non-crystalline La0.54Si0.24Ta0.22O1.84 by ML-DFT (r2SCAN) (remark: a learned potential made the glass) => estimated electronic band gap taking tail states into account 4.2 eV
non-crystalline Si0.51Sc0.24Ti0.25O1.88 by ML-DFT (r2SCAN) (remark: a learned potential made the glass) => estimated electronic band gap taking tail states into account 3.3 eV